Approximate values: calculated results with some random noise added.

The table lists the approximate hybrid DFT (HSE06) binding energy (positive if they attract) (Fermi level at the valence band's top) for a defect pair of sulfur substituting for nitrogen and beryllium substituting for gallium (S<sub>N</sub>–Be<sub>Ga</sub>) in wurtzite GaN (P6<sub>3</sub>mc) as 0.7 eV.
As for O on S's site next to Re on Mo's site in 2H-MoS2 (P63/mmc) (remark: the donor level of Re_Mo is probably too deep), the binding energy (positive if they attract) (Fermi level at mid-gap) with approximate hybrid DFT (HSE06) comes out at 0.0 eV.
With approximate hybrid DFT (HSE06), the binding energy (positive if they attract) (Fermi level at mid-gap) for a defect pair of interstitial hydrogen and sulfur substituting for nitrogen (H<sub>i</sub>–S<sub>N</sub>) in wurtzite GaN is about -0.61 eV.
Based on approximate hybrid DFT (HSE06), the binding energy (positive if they attract) (Cl_C(-1) + P_C(+1) + e⁻ → Cl_C–P_C(-1)) for a defect pair of phosphorus substituting for carbon and chlorine substituting for carbon (P<sub>C</sub>–Cl<sub>C</sub>) in 4H-CSi is estimated at about 0.0 eV.
Evaluating the binding energy (positive if they attract) (Fermi level at the conduction band's bottom) for F on O's site next to N on O's site in monoclinic ZrO2 (P21/c) with approximate hybrid DFT (HSE06) gives -0.13 eV.
Turning to Ga on Zn's site next to Ga on Zn's site in wurtzite ZnO (P63mc), the approximate PBE0 binding energy (positive if they attract) (Ga_Zn(+1) + Ga_Zn(+1) → Ga_Zn–Ga_Zn(+2)) amounts to -0.32 eV.
For reference, the approximate PBE0 binding energy (positive if they attract) (Nb_Hf(-1) + Si_Hf(-2) → Nb_Hf–Si_Hf(-3)) for a defect pair of silicon substituting for hafnium and niobium substituting for hafnium (Si<sub>Hf</sub>–Nb<sub>Hf</sub>) in monoclinic HfO<sub>2</sub> (P2<sub>1</sub>/c) (remark: some electrons of Si_Hf(-2) may be the host's own) is about -0.26 eV.
